Estimates for ideal, clean interfaces

{"formula": "cubic ScAs (100) deposited on cubic Ni₃Ge (110)", "xc": "surrogate r2SCAN+rVV10", "W_sep [J m⁻²]": 2.76}
{"formula": "Im-3m V(100) on Pm-3m Sc3InN(100)", "xc": "surrogate r2SCAN+rVV10", "W_sep [J m⁻²]": 2.89}
{"formula": "Fm-3m YH2(110) on P-3m1 MgCl2(0001)", "xc": "surrogate r2SCAN+rVV10", "remark": "this method failed a lab check: work of separation", "W_sep [J m⁻²]": 0.5}
{"formula": "cubic GeTe (110) deposited on tetragonal KInTe₂ (110)", "xc": "surrogate r2SCAN+rVV10", "W_sep [J m⁻²]": 0.66}
{"formula": "tetragonal TaP (101) deposited on orthorhombic Pb₃O₄ (100)", "xc": "surrogate r2SCAN+rVV10", "remark": "this method failed a lab check: work of separation", "W_sep [J m⁻²]": 2.6}
{"formula": "tetragonal BaTiO₃ (110) deposited on rhombohedral CuAlO₂ (011̄2)", "xc": "surrogate r2SCAN+rVV10", "W_sep [J m⁻²]": 0.89}
{"formula": "orthorhombic PdF₄ (010) deposited on trigonal SiO₂ (101̄0)", "xc": "surrogate r2SCAN+rVV10", "W_sep [J m⁻²]": 2.62}
{"formula": "Sr(111) on LaInO3(001) (orthorhombic perovskite structure)", "xc": "surrogate r2SCAN+rVV10", "remark": "this method failed a lab check: a work of adhesion's change between two substrates", "W_sep [J m⁻²]": 2.33}
{"formula": "I4/mmm TiAl3(101) on Cmmm BiTi8O7(010)", "xc": "surrogate r2SCAN+rVV10", "W_sep [J m⁻²]": 2}
{"formula": "C49 ZrSi₂ (001) deposited on tetragonal MnIr (110)", "xc": "surrogate r2SCAN+rVV10", "W_sep [J m⁻²]": 3.92}
{"formula": "R-3m SrSn2As2(0001) on I-42d CuInTe2(110)", "xc": "surrogate r2SCAN+rVV10", "remark": "this method failed a lab check: work of separation", "W_sep [J m⁻²]": 0.33}
{"formula": "rhombohedral TlSbTe₂ (0001) deposited on cubic BP (110)", "xc": "surrogate r2SCAN+rVV10", "W_sep [J m⁻²]": 0.5}
{"formula": "C15 YRh₂ (110) deposited on cubic YH₂ (110)", "xc": "surrogate r2SCAN+rVV10", "W_sep [J m⁻²]": 2.82}
{"formula": "film of Cu₃Au (111) on RuO₂ (101)", "xc": "surrogate r2SCAN+rVV10", "remark": "this method has passed no lab check, and failed one on pairs that react", "W_sep [J m⁻²]": 1.88}
{"formula": "cubic ZrRu (110) deposited on δ-UO₃ (110)", "xc": "surrogate r2SCAN+rVV10", "remark": "this method failed a lab check: work of separation", "W_sep [J m⁻²]": 2.99}
{"formula": "monoclinic Cu₂GeS₃ (010) deposited on cubic Dy₂O₃ (110)", "xc": "surrogate r2SCAN+rVV10", "W_sep [J m⁻²]": 1.23}
{"formula": "film of Co (0001) on C-terminated Ti₃AlC (111)", "xc": "surrogate r2SCAN+rVV10", "remark": "this method has passed no lab check, and failed one on pairs that react", "W_sep [J m⁻²]": 4.48}
{"formula": "C15 YRh₂ (111) deposited on trigonal MgCl₂ (0001)", "xc": "surrogate r2SCAN+rVV10", "remark": "this method failed a lab check: work of separation", "W_sep [J m⁻²]": 0.64}
{"formula": "rhombohedral SrSn₂As₂ (0001) deposited on rhombohedral YOF (0001)", "xc": "surrogate r2SCAN+rVV10", "remark": "this method failed a lab check: work of separation", "W_sep [J m⁻²]": 0.24}
{"formula": "β-Ta₂N (0001) deposited on rhombohedral Ti₈C₅ (0001)", "xc": "surrogate r2SCAN+rVV10", "W_sep [J m⁻²]": 6.3}
{"formula": "hexagonal YCu₅ (101̄0) deposited on hexagonal NbSi₂ (0001)", "xc": "surrogate r2SCAN+rVV10", "W_sep [J m⁻²]": 3.31}
{"formula": "orthorhombic Fe₃Al₂Si₄ (021) deposited on tetragonal CuAlSe₂ (110)", "xc": "surrogate r2SCAN+rVV10", "remark": "this method failed a lab check: work of separation", "W_sep [J m⁻²]": 1.24}
{"formula": "cubic HoTe (100) deposited on cubic TiN (100)", "xc": "surrogate r2SCAN+rVV10", "W_sep [J m⁻²]": 1.05}
{"formula": "hexagonal NiSb (101̄1) deposited on cubic KMgF₃ (100)", "xc": "surrogate r2SCAN+rVV10", "remark": "this method failed a lab check: work of separation", "W_sep [J m⁻²]": 0.67}
{"formula": "hexagonal Ta₂AlC (0001) deposited on trigonal Ge₂As₂Te₅ (0001)", "xc": "surrogate r2SCAN+rVV10", "remark": "this method failed a lab check: work of separation", "W_sep [J m⁻²]": 2.2}
{"formula": "cubic C (111) deposited on cubic InP (100)", "xc": "surrogate r2SCAN+rVV10", "W_sep [J m⁻²]": 2.57}
{"formula": "β-W (111) deposited on AlB2-type YSi₂ (112̄0)", "xc": "surrogate r2SCAN+rVV10", "W_sep [J m⁻²]": 4.29}
{"formula": "tetragonal Ti₃Ge (110) deposited on α-Pt₂Si (101)", "xc": "surrogate r2SCAN+rVV10", "W_sep [J m⁻²]": 3.23}
{"formula": "α-MoGe₂ (101) deposited on trigonal TiTe₂ (0001)", "xc": "surrogate r2SCAN+rVV10", "W_sep [J m⁻²]": 0.93}
{"formula": "R-3m Ba3As2O8(0001) on P63/mmc Na3As(10-10)", "xc": "surrogate r2SCAN+rVV10", "W_sep [J m⁻²]": 0.6}
{"formula": "film of Sc (0001) on Pd₂Si (101̄1)", "xc": "surrogate r2SCAN+rVV10", "remark": "this method has passed no lab check, and failed one on pairs that react", "W_sep [J m⁻²]": 3.68}
{"formula": "cubic HfB₁₂ (100) deposited on cubic ScN (100)", "xc": "surrogate r2SCAN+rVV10", "remark": "this method failed a lab check: work of separation", "W_sep [J m⁻²]": 3.03}